diamond(110)/ScAg interface by ML-DFT-r2SCAN => interfacial energy per unit area (γ_int) 2.65 J m-2
Lu₄Hf₃O₁₂ in P3c1 by ML-r2SCAN+U+rVV10, with HSE06's ε∞ => static dielectric constant κ 20.9
K₃CePu₂P₆ in C2/m by ML-r2SCAN+rVV10 => conduction-band effective mass 13.9 m_0
β-Al₁.₅In₀.₅O₃/β-Al₀.₂₅In₀.₅Ga₁.₂₅O₃ heterojunction, coherently strained to (001)-oriented β-Al₀.₂₅Ga₁.₇₅O₃ by an ML model of a dielectric-dependent hybrid + SOC (remark: this method failed a lab check) => conduction band offset of the second layer with respect to the first layer -1.00 eV